Surrogate-model predictions

Compound	Theory	Remark	Work of separation W_sep [J/m2]
Tl2O(0001) covered by Cu(100)	ML-r²SCAN+rVV10	this method failed a lab check: work of separation	1.19
AlF3(01-12) covered by TiS3(001)	ML-r²SCAN+rVV10	-	0.19
Pm-3n Mo3Ge(100) on Fm-3m NaH(100)	ML-r²SCAN+rVV10	this method failed a lab check: work of separation	1.33
Rb2O(110) covered by BeTe(110)	ML-r²SCAN+rVV10	-	0.46
P63/mmc Nb4AlC3(0001) on P63/mcm Y5Si3(0001)	ML-r²SCAN+rVV10	-	3.32
TiB2(0001) covered by LaH2(111)	ML-r²SCAN+rVV10	-	3.27
Ag2ZnSnS4(001) covered by ScAs(100)	ML-r²SCAN+rVV10	this method failed a lab check: work of separation	1.05
W(110) on N-ended Ti3AlN(001) (antiperovskite structure)	ML-r²SCAN+rVV10	this method has passed no lab check, and failed one on pairs that react	4.05
tetragonal zirconia-type ZrO2(001)–Pt3Sn(111) interface	ML-r²SCAN+rVV10	this method failed a lab check: a work of adhesion's change between two substrates	0.9
Ti6Ge5(010) covered by YCu5(10-10)	ML-r²SCAN+rVV10	-	2.68
SnWO4(010) covered by InGaN2(010) [wurtzite (10-10)]	ML-r²SCAN+rVV10	-	0.98
ZrOS(100) covered by Ag(100)	ML-r²SCAN+rVV10	this method failed a lab check: work of separation	1.21